# Output of a DFT surrogate (not calculations)

Calculations on LiNiGePd4Ru (Fm-3m) with ML-r²SCAN yield a bulk modulus of 170 GPa.